Approximate values: calculated results with some random noise added.

Note on a H interstitial defect complexed with a N-for-O substitution in HfO2 (Pca21): transition level (+2/0) above Ev with approximate HSE06 is about 1.6 eV.
Result for N on O's site next to S on O's site in monoclinic HfO2 (P21/c) (remark: N_O–S_O(+7) has rearranged away from the named sites; N_O–S_O(+7) may not be converged; a level of N_O–S_O may be missing), approximate HSE06 level, metastable transition level (+7/+6) below Ec: about 3.78 eV.
At the approximate r2SCAN level, the interfacial segregation energy relative to bulk In0.5Al0.5As for substitutional Sc on the Al, Ga or In site at the In0.5Al0.5As/In0.5Ga0.5As(001) heterointerface (0.72 × 10¹⁴ atoms per square centimeter) is about 0.0 eV.
In this work, the VBM of WSTe relative to MoSi2N4 for a MoSi2N4/WSTe van der Waals heterostructure (remark: this method failed a lab check: barrier for holes) at the approximate r2SCAN+rVV10 with HSE06 band edges level is about 1.56 eV.
We report the approximate r2SCAN (VASP, relaxed, cutoff ev: 500, datasets: semicore) change in electron Schottky barrier height for C for Si in plane 1 (site 3, with 2 Ti and 3 Si as neighbours) at a contact of amorphous Ti0.50Si0.50 on Si, sample 4 as 0.02 eV.
The solute energy relative to the main interface site (substituted for Si, second atomic layer on the Si0.75Ge0.25 side) for Tl_Ge or Tl_Si at the interface between Si and the Si0.75Ge0.25(001) substrate (1.66 × 10¹⁴ atoms per square centimeter) (remark: the alloy is an ordered stand-in), according to approximate HSE06, is -0.01 eV.
The approximate HSE06 functional places the metastable double donor level (+2/+1) below Ec for a Sn-for-Zn substitution complexed with a F-for-O substitution in B4 ZnO at about 1.30 eV.
Using approximate HSE06, we find that the E_bind for neutral defects (energy cost of separating the pair) for a Ga-for-Mg substitution complexed with an Al-for-Mg substitution in rock-salt MgO is 0.78 eV.
With approximate r2SCAN+rVV10 with HSE06 band edges, the CBM of MoSi2N4 relative to Bi2Te2Se for a MoSi2N4/Bi2Te2Se van der Waals heterostructure is about 1.4 eV.
With the approximate r2SCAN functional, the migration barrier in all three dimensions for V_Si-mediated As_Si diffusion in fluorite-type NiSi2 (Fm-3m) works out to about 1.5 eV.
